Approximate values: calculated results with some random noise added.

For substitutional Fe on the Ga site next to H at an interstitial site in beta-Ga$_{2}$O$_{3}$ (C2/m), approximate HSE06 hybrid DFT gives the E$_{bind}$ (> 0 is attractive) for neutral pair from neutral constituents as 1.25 eV.
As for substitutional Be on the Al or Ga site at the Al$_{0.25}$Ga$_{0.75}$As/GaAs(001) heterointerface (0.78×10¹⁴ per cm²), the E(solute at interface) − E(solute in bulk GaAs) with approximate r2SCAN meta-GGA comes out at -0.05 eV.
Here the ε(−3/−4) − E$_{v}$ for Nb on Hf's site next to a vacancy of Hf in monoclinic HfO2 (P21/c) (remark: Nb_Hf–v_Hf(-4) may not be converged; Nb_Hf–v_Hf can rearrange into a lower defect) is given by approximate r2SCAN meta-GGA as 4.3 eV.
With exchange and correlation described by approximate r²SCAN+rVV10, the W$_{ad}$ (unrelaxed) for monolayer WSSe (S side down) on NiTe2 is about 0.95 J/m^2.
Approximate HSE06 hybrid DFT puts the E$_{bind}$ (> 0 is attractive) for neutral pair from neutral constituents for a substitutional Au impurity next to a substitutional C impurity in diamond cubic Si (Fd$\bar{3}$m) at about 1.1 eV.
If you need the E(solute at interface) − E(solute in bulk In$_{0.25}$Ga$_{0.75}$N) for Mg in place of Ga or In at the interface of In0.25Ga0.75N on GaN(0001) (2.85×10¹⁴ per cm²), approximate r2SCAN meta-GGA gives about 0.03 eV.
